Estimated by a model fitted to DFT

ML-r2SCAN+rVV10 predicts that the Cu3Au (111) [Pm-3m]/Ge2ON2 (010) [Cmc21] interface (remark: this method failed a lab check: work of separation) has a work of separation per unit area of 1.71 J m⁻².
ML-r2SCAN+rVV10 predicts that the Sn (110) [I41/amd]/YPt3 (110) [Pm-3m] interface has a work of separation per unit area of 3.39 J m⁻².
ML-r2SCAN+rVV10 predicts that the Ir (111) [Fm-3m]/YSi2 (103) [I41/amd] interface has a work of separation per unit area of 3.89 J m⁻².
ML-r2SCAN+rVV10 predicts that the Ni2Si (100) [Pnma]/ThTe (110) [Pm-3m] interface has a work of separation per unit area of 2.95 J m⁻².
ML-r2SCAN+rVV10 predicts that Cmcm AgCuS(100) on R-3m Sr2NI(0001) has a work of separation per unit area of 0.45 J m⁻².
ML-r2SCAN+rVV10 gives the HfSiS (001) [P4/nmm]/CaO (100) [Fm-3m] interface (remark: this method failed a lab check: work of separation) a work of separation per unit area of 0.63 J m⁻².
ML-r2SCAN+rVV10 gives the Y3Ge5 (010) [Fdd2]/Sr (0001) [P63/mmc] interface a work of separation per unit area of 1.5 J m⁻².
ML-r2SCAN+rVV10 gives the Y5Ge3 (10-10) [P63/mcm]/Nb3Se4 (10-10) [P63/m] interface a work of separation per unit area of 2.09 J m⁻².
ML-r2SCAN+rVV10 predicts that the HoTl (110) [Pm-3m]/ZrAl3 (001) [I4/mmm] interface has a work of separation per unit area of 2.2 J m⁻².
ML-r2SCAN+rVV10 gives I4/mcm Cr5B3(101) on Fd-3m Si(110) (remark: this method failed a lab check: work of separation) a work of separation per unit area of 4.22 J m⁻².
ML-r2SCAN+rVV10 gives the LaTaO4 (100) [P21/c]/CdF2 (110) [Fm-3m] interface a work of separation per unit area of 1.96 J m⁻².
ML-r2SCAN+rVV10 gives the As2Te3 (001) [C2/m]/MoO3 (100) [Pnma] interface a work of separation per unit area of 0.32 J m⁻².
ML-r2SCAN+rVV10 predicts that the Zr2InN (0001) [P63/mmc]/Ag2F (01-11) [P-3m1] interface has a work of separation per unit area of 3.66 J m⁻².
ML-r2SCAN+rVV10 predicts that Y(0001) on TiO2(100) (rutile structure) (remark: this method failed a lab check: a work of adhesion's change between two substrates) has an interface separation energy of 2.62 J m⁻².
ML-r2SCAN+rVV10 gives Fm-3m VN(100) on Pm-3m FeRh(100) a work of separation per unit area of 4.9 J m⁻².
ML-r2SCAN+rVV10 predicts that P4/mbm V3B2(100) on P6/mmm TiB2(10-11) has a work of separation per unit area of 4.65 J m⁻².